ML-DFT (r2SCAN) predicts that non-crystalline Al₀.₅Ga₀.₃₈Sc₀.₁₂OxNy (N/(N+O) = 0.07) (remark: a learned potential made the glass) has an estimated electronic gap counting tail states of 3.3 eV.